Estimates, from a fitted model

# ML-estimated band gap [electron volts]; ML-estimated static relative permittivity
Gd$_{0.32}$Ho$_{0.68}$VO$_4$ (gadolinium holmium vanadium oxide): 3.64, 11.3
Ge0.99Mg0.5Nd3S7Sn0.01 [P63]: 2.56, 15.7
Eu2 Mg1 O8 Pt1 Sr2: 2.12, 14.7
Ba1 Ga1 O4 Y1: 5.01, 15.2
Ge1 Mg1 O2: 3.38, 9.4
In1 Na1 Se8 Te9 Zn15: 1.93, 10.1
ZnSi$_{0.04}$P$_{1.96}$ [Pna2$_1$, #33]: 2.09, 9.8
Sr0.9Cd0.1Ga2S4: 3.78, 9.6
Li$_{0.74}$Cu$_{1.26}$ZnSnS$_4$: 1.76, 9.6
Cd$_{0.42}$Zn$_{0.58}$Se (cadmium zinc selenide): 2.16, 9.4
Pb$_{0.74}$Eu$_{0.26}$Se (lead europium selenide): 0.68, 90
Hf1 O6 Rb2 Se1: 3.96, 13.0
Bi2 Br1 In1 Te4: 0.62, 71
Na2HfO3 [C2/c]: 5.67, 12.9
Cs0.86K0.14Cl: 7.91, 6.6
Ge4 Ho2 Mn2 O16 Sr1: 2.53, 12.8